Estimated by a model fitted to DFT

ML-predicted r²SCAN+rVV10 gives Pbam Ru5Si3(110) on Pm-3m ScAl3(110) a work of separation of 4.41 J/m².